Pb2NdBr6 (space group C2/m); ML-r2SCAN+rVV10 shifted to the HSE06 gap; optical absorption coefficient for vertical transitions at a wavelength of 589 nm: 0.0 per μm
C16H11F3N2O3 (space group P-1); ML-r2SCAN+rVV10 shifted to the HSE06 gap; optical absorption coefficient for vertical transitions at a wavelength of 589 nm: 0.0 per μm
Ge12H20CaN12Na2O18 (space group P-1); ML-r2SCAN+rVV10 shifted to the HSE06 gap; optical absorption coefficient for vertical transitions at a wavelength of 589 nm: 0.0 per μm
La2AlAuO6 (space group C2/m); ML-r2SCAN shifted to the HSE06 gap; optical absorption coefficient for vertical transitions at a wavelength of 589 nm: 0.0 per μm
ScMn2SbO7 (space group C2/c); ML-r2SCAN+U shifted to the HSE06 gap; optical absorption coefficient for vertical transitions at a wavelength of 589 nm: 0.0 per μm
ordered K1.5Rb1.5MgZrHS4 (space group Pmn2_1); ML-r2SCAN+rVV10 shifted to the HSE06 gap; optical absorption coefficient for vertical transitions at a wavelength of 589 nm: 0.0 per μm
Ba3Ga3N5 (space group P-1); ML-r2SCAN shifted to the HSE06 gap; optical absorption coefficient for vertical transitions at a wavelength of 589 nm: 0.0 per μm
Rb6PbCl8 (space group R-3); ML-r2SCAN shifted to the HSE06 gap + SOC; optical absorption coefficient for vertical transitions at a wavelength of 589 nm: 0.0 per μm